* Y4Hf3In2NO2 (Amm2): ML-r2SCAN+rVV10 B0 113 GPa
* VPt3 on CdS(0001): ML-r2SCAN with HSE06 band edges (remark: this method failed a lab check) φBn 0.1 eV
* (001)-oriented LaMg2InGe surface (I4mm): ML-DFT-r2SCAN work function Φ 3.0 eV
* (0001)-oriented Sc2V6AgRu3Au8 surface (P-3m1): ML-DFT-r2SCAN work function Φ 4.4 eV
* Sr3Al2Si3 (Cmcm): ML-DFT-r2SCAN plasma frequency ωp 1.7 eV
* RhPSe (P213), Br on Se's site: ML-r2SCAN with HSE06 band edges (remark: further charges may be stable) (+/0) defect level above the top of the valence band 1.8 eV
* KMnBr2Cl (P4/mmm): ML-r2SCAN+U and HSE06 static dielectric constant ε0 14
* IrSn2 (P6222), Ir_Sn + Sn_Ir antisite pair, charge: 0: ML-DFT-r2SCAN close anti-site pair energy 2.9 eV
* a-Dy2Zn2O5 gate dielectric on InGaP2: ML-r2SCAN with hybrid band edges (remark: a learned potential made the glass; this method failed a lab check; 4f levels left out) conduction band discontinuity ΔEc (positive if higher in Dy2Zn2O5) 0.6 eV
* CsK2CoO2 (I4/mmm), at 300 K: ML-DFT-r2SCAN isotope-pure lattice thermal conductivity (LTC) 1.3 W/(m·K)
* RbU(SO4)2 (P63/mmc): ML-DFT-HSE06 ε_inf 2.6
* cubic MgS(100) on a tetragonal InPS4(100) substrate: ML-r2SCAN+rVV10 with HSE06 band edges valence band discontinuity ΔEv (positive if higher in MgS) 1.5 eV
* Ba(110) on TaN(001) (rock salt structure): ML-r2SCAN+rVV10 (remark: this method failed a lab check) work of separation 1.3 J m⁻²
* Sb (R-3m), dilute solid solution of manganese: ML-r2SCAN+rVV10 solution energy referenced to the solute's elemental chemical potential 0.6 eV
* amorphous Ge0.76Ti0.24O1.06N0.62: an ML model of a learned potential mass density (ρ) 4.0 g/cm3
* hexagonal Co(0001) on a cubic PtP2(100) substrate: ML-r2SCAN+rVV10 (remark: this method failed a lab check) work of separation 3.2 J m⁻²